* CaZrInB3 (R-3m): ML-r2SCAN bulk modulus 102 GPa
* CaMnZnAs2 (#2): ML-r2SCAN bulk modulus 57 GPa